Machine-learning estimates, not calculations

Calculations on a film of orthorhombic SrZnO₂(101) on rhombohedral CuInO₂(011̄2) with surrogate r2SCAN+rVV10 yield a separation work of 1.48 J m-2.